Machine-learning estimates, not calculations

Crystal; Space group; Case; Theory; Eb for F_C (q = +3) + Sn_Si (q = 0) ⇌ (F_C-Sn_Si) (q = +3) (energy released on pairing) [eV]
4H-SiC; P63mc; F on C's site next to Sn on Si's site; ML-estimated HSE; 0.47